ML-r²SCAN gives Na3Tb3Te6As2O5 (space group R-3c) an electron Frohlich coupling of 1.07.